ML-DFT (r2SCAN) gives La2In3Ga (space group Fmmm) a permittivity at 633 nm (ε2) of 16.

ML-DFT (r2SCAN) gives TiFe4Rh (space group F-43m) a permittivity at 633 nm (ε2) of 30.

ML-r2SCAN+rVV10 gives Sr2Au2BiAs (space group P-6m2) a permittivity at 633 nm (ε2) of 19.

ML-DFT (r2SCAN) predicts that Mo8C5 (space group R-3m) has a permittivity at 633 nm (ε2) of 26.

ML-DFT (r2SCAN) predicts that Mo2Pd3Pt2 (space group C2/m) has a permittivity at 633 nm (ε2) of 42.

ML-r2SCAN+rVV10 gives Na6In16Ag42CN7O8 (space group Cm) a permittivity at 633 nm (ε2) of 13.

ML-DFT (r2SCAN) gives Ti4AlSnN2 (space group P-6m2) a permittivity at 633 nm (ε2) of 19.

ML-DFT (r2SCAN) gives YAuP (space group P63/mmc) a permittivity at 633 nm (ε2) of 16.

ML-DFT (r2SCAN) predicts that Al7Ir6 (space group R-3m) has a permittivity at 633 nm (ε2) of 20.

ML-DFT (r2SCAN) predicts that TaPdZn2 (space group P4/mmm) has a permittivity at 633 nm (ε2) of 14.

ML-DFT (r2SCAN) predicts that V2Ga (space group Fmmm) has a permittivity at 633 nm (ε2) of 25.

ML-r2SCAN+rVV10 gives La4Bi2Te6AuS (space group Immm) a permittivity at 633 nm (ε2) of 8.

ML-DFT (r2SCAN) predicts that Ni2Zn (space group P2/m) has a permittivity at 633 nm (ε2) of 17.

ML-DFT (r2SCAN) predicts that Zr2NiP2 (space group P63/mmc) has a permittivity at 633 nm (ε2) of 20.

ML-r2SCAN+rVV10 gives SrEuNbCuTe5 (space group Cmcm) a permittivity at 633 nm (ε2) of 8.

ML-DFT (r2SCAN) predicts that TiTcGa (space group P-3m1) has a permittivity at 633 nm (ε2) of 28.

ML-DFT (r2SCAN) predicts that Ti2CuSi2 (space group C2/m) has a permittivity at 633 nm (ε2) of 20.

ML-DFT (r2SCAN) predicts that Hf4N5 (space group I4/m) has a permittivity at 633 nm (ε2) of 1.

ML-DFT (r2SCAN) gives ZrCoNi (space group P-62m) a permittivity at 633 nm (ε2) of 29.

ML-DFT (r2SCAN) gives Ni2VPb (space group Cmmm) a permittivity at 633 nm (ε2) of 27.

ML-r2SCAN+rVV10 predicts that SbSe2 (space group Cmcm) has a permittivity at 633 nm (ε2) of 21.

ML-DFT (r2SCAN) gives Pt6Cu5Fe (space group P-3) a permittivity at 633 nm (ε2) of 25.

ML-DFT (r2SCAN) predicts that Mg8Ni3Sn2PdPt2 (space group Pmma) has a permittivity at 633 nm (ε2) of 16.

ML-DFT (r2SCAN) predicts that SrCaSn3 (space group Cmcm) has a permittivity at 633 nm (ε2) of 15.

ML-DFT (r2SCAN) gives EuCo2P2 (space group I4/mmm) a permittivity at 633 nm (ε2) of 13.

ML-DFT (r2SCAN) gives Pd2Ag (space group Immm) a permittivity at 633 nm (ε2) of 17.

ML-DFT (r2SCAN) predicts that NbZn5Al (space group P4/mmm) has a permittivity at 633 nm (ε2) of 17.

ML-DFT (r2SCAN) predicts that Y2MgHfP4 (space group P2/m) has a permittivity at 633 nm (ε2) of 14.

ML-DFT (r2SCAN) gives LaTi12Ga9Co2Ir6 (space group Im-3) a permittivity at 633 nm (ε2) of 27.

ML-DFT (r2SCAN) predicts that Zr3TiZn2 (space group Cmmm) has a permittivity at 633 nm (ε2) of 24.

ML-DFT (r2SCAN) gives Ca2Ru2Ga2C (space group C2/m) a permittivity at 633 nm (ε2) of 16.

ML-DFT (r2SCAN) gives ZrTa3Nb3In3Pd6 (space group P-6m2) a permittivity at 633 nm (ε2) of 25.